amorphous Zr-N (5 at.% N, balance Zr, density 2.264 g/cm³) by ML-r²SCAN+rVV10 (remark: a learned potential made the glass) → formation energy per atom 0.0 eV atom⁻¹
amorphous tantalum boron lanthanum silicon oxide (B/(Ta+B+La+Si) = 0.32, La/(Ta+B+La+Si) = 0.21, Si/(Ta+B+La+Si) = 0.04) by ML-r²SCAN+rVV10 (remark: a learned potential made the glass) → formation energy per atom -3.1 eV atom⁻¹
amorphous aluminum boron silicon oxide (B/(Al+B+Si) = 0.28, Si/(Al+B+Si) = 0.06) by ML-r²SCAN+rVV10 (remark: a learned potential made the glass) → formation energy per atom -3.0 eV atom⁻¹
amorphous LaAlZrHfON (14.7 at.% La, 10.6 at.% Al, 8.6 at.% Zr, 7 at.% Hf, 39 at.% O and 20.1 at.% N) by ML-r²SCAN+rVV10 (remark: a learned potential made the glass) → formation energy per atom -2.9 eV atom⁻¹
amorphous Ta-Ga-Ge (14 at.% Ga and 8 at.% Ge, balance Ta) by ML-r²SCAN+rVV10 (remark: a learned potential made the glass) → formation energy per atom 0.0 eV atom⁻¹
amorphous ZrHfON (21 at.% Zr, 17.2 at.% Hf, 32.1 at.% O and 29.6 at.% N) by ML-r²SCAN+rVV10 (remark: a learned potential made the glass) → formation energy per atom -2.7 eV atom⁻¹
amorphous Se-Te-Ge (41 at.% Te and 8 at.% Ge, balance Se) by ML-r²SCAN+rVV10 (remark: a learned potential made the glass) → formation energy per atom 0.0 eV atom⁻¹
amorphous Ge-N-Te (15 at.% N and 9 at.% Te, balance Ge, density 2.525 g/cm³) by ML-r²SCAN+rVV10 (remark: a learned potential made the glass) → formation energy per atom 0.2 eV atom⁻¹
amorphous Se-Ag-S (34 at.% Ag and 9 at.% S, balance Se) by ML-r²SCAN+rVV10 (remark: a learned potential made the glass) → formation energy per atom 0.0 eV atom⁻¹
amorphous Fe-Co-B-W (35 at.% Co, 10 at.% B and 8 at.% W, balance Fe) by ML-r²SCAN (remark: a learned potential made the glass) → formation energy per atom 0.1 eV atom⁻¹
amorphous Ni65N27H8 at 2.583 g/cm³ by ML-r²SCAN+rVV10 (remark: a learned potential made the glass) → formation energy per atom 0.2 eV atom⁻¹
amorphous zirconium aluminum hafnium oxide (Al/(Zr+Al+Hf) = 0.39, Hf/(Zr+Al+Hf) = 0.12) by ML-r²SCAN+rVV10 (remark: a learned potential made the glass) → formation energy per atom -3.5 eV atom⁻¹